Estimates for ideal, clean interfaces

[ML-r2SCAN+rVV10] Cu3Au (111)–TiO2 (101) (rutile structure) interface (remark: this method failed a lab check: a work of adhesion's change between two substrates): interfacial work of separation = 1.18 J/m^2
[ML-r2SCAN+rVV10] CuMnAs (001) [P4/nmm]/VTc (110) [Pm-3m]: interfacial work of separation = 4.14 J/m^2
[ML-r2SCAN+rVV10] Sb2Te (0001) [P-3m1]/YB2 (11-20) [P6/mmm]: interfacial work of separation = 1.39 J/m^2
[ML-r2SCAN+rVV10] CsBr (110) [Pm-3m]/InVO4 (010) [Cmcm]: interfacial work of separation = 0.49 J/m^2